Calculated results with some random noise added

## HfSiO4 (I41/amd), Zn migration by the interstitial mechanism, zircon-type, charge +2
approximate r2SCAN results
migration energy along [0 0 1]: 0.22 eV

## bulk 2H-tungsten diselenide, Sb hopping between interstitial positions, q = 0, unpaired electrons: 1
approximate r2SCAN results
remark: r2SCAN's barrier changed by -0.13 eV from the smaller supercell to the larger, so it may not be converged in the cell's size
migration energy for two-dimensional diffusion in the (0 0 1) plane: 0.54 eV

## zinc-blende boron nitride, Ag hopping between interstitial positions, q = 0, unpaired electrons: 1
approximate HSE06 results
three-dimensional migration energy: 2.68 eV

## ordered crystalline IGZO, Si hopping between interstitial positions, q = +4
approximate r2SCAN results
remark: In r2SCAN a form with the displaced host atom further from the guest, or the host further rearranged, lies up to 0.4 eV below the lowest compact form
migration energy along [0 1 0]: 1.56 eV

## zinc-blende aluminum arsenide, Zn hopping between interstitial positions, q = +2
approximate r2SCAN results
three-dimensional migration energy: 0.99 eV

## ordered zinc-blende SiGe, F hopping between interstitial positions, q = +1
approximate r2SCAN results
remark: At the lowest form or the saddle a carrier is only weakly bound, and spreads over much of the supercell
three-dimensional migration energy: 1.03 eV

## YOF (R-3m), Mn migration by the interstitial mechanism, rhombohedral, charge +2, unpaired electrons: 5
approximate r2SCAN results
remark: In r2SCAN the search met a form with two or more host atoms on other elements' sites, 2.6 eV under the path's top
migration energy for two-dimensional diffusion in the (0 0 1) plane: 3.1 eV

## zinc-blende gallium phosphide, Na hopping between interstitial positions, q = +1
approximate r2SCAN results
three-dimensional migration energy: 1.13 eV